Surrogate-model predictions

{"compound": "Li (110)/orthorhombic perovskite-type YAlO3 (100) interface", "method": "estimated r2SCAN+rVV10", "remark": "this method failed a lab check: a work of adhesion's change between two substrates", "interface separation energy [J/m2]": 1.3}
{"compound": "TmAu (111) on top of Ti2AlN (0001)", "method": "estimated r2SCAN+rVV10", "work of separation per unit area [J/m2]": 3.2}
{"compound": "C2/m MnPS3(001) on P63mc AlN(0001)B", "method": "estimated r2SCAN+rVV10", "work of separation per unit area [J/m2]": 0.9}
{"compound": "Ta2GaC (0001) on top of Ga2Te5 (101)", "method": "estimated r2SCAN+rVV10", "remark": "this method failed a lab check: work of separation", "work of separation per unit area [J/m2]": 3}
{"compound": "In (110) on top of ZrW2 (100)", "method": "estimated r2SCAN+rVV10", "work of separation per unit area [J/m2]": 3.4}
{"compound": "LiPd (10-11) on top of Ti3O (10-10)", "method": "estimated r2SCAN+rVV10", "work of separation per unit area [J/m2]": 2.7}
{"compound": "HfRu (110) on top of ZnO (11-20)", "method": "estimated r2SCAN+rVV10", "remark": "this method failed a lab check: work of separation", "work of separation per unit area [J/m2]": 2.8}
{"compound": "NiSb2 (010) on top of PtCoO2 (0001)", "method": "estimated r2SCAN+rVV10", "work of separation per unit area [J/m2]": 3.5}